These calculated values have been blurred a little, so none is exact.

Approximate r2SCAN+rVV10 with HSE06 band edges | SrFI on WSe2 (remark: this method failed a lab check: barrier for holes) | hole barrier from the lower sheet into the upper | about 2.2 eV
Within the approximate r2SCAN+rVV10 with HSE06 band edges approximation, the electron barrier from the lower sheet into the upper for LaOI on ZrNCl takes the value about 2.21 eV.
Question: For N(Si)–O(i) in diamond cubic silicon (Fd-3m), what is the binding energy (positive if they attract) (between neutral defects) in approximate HSE06 hybrid DFT? Answer: 0.62 eV.
The approximate r2SCAN (VASP, unrelaxed, k points: 8) result for the segregation energy from the bulk of a-Ti0.50Si0.50/Si interface model 11 with As_Si in plane 5 (site 1, 4 Si in the first shell) is -0.3 eV.
For Fe incorporated on Ga or In sites at the In0.5Ga0.5P/GaAs(001) heterojunction interface (impurity sheet density 1.56×10¹⁴ cm⁻²), we find the approximate r2SCAN meta-GGA partition energy (inside In0.5Ga0.5P less inside GaAs) to be about -0.18 eV.
The entry for Sn(Ga)–Zn(Ga) in monoclinic gallium oxide records the approximate HSE06 hybrid DFT binding energy (positive if they attract) (Fermi level at mid-gap) as about 0.4 eV.
The approximate r2SCAN (VASP, unrelaxed) functional places the segregation energy from the bulk for P for Si in plane 1 (site 1, with 3 Ti, 2 Ge and 1 Si as neighbours) at a contact of amorphous Ti0.62(Si,Ge)0.38 on Si0.5Ge0.5, sample 3 at -1.26 eV.
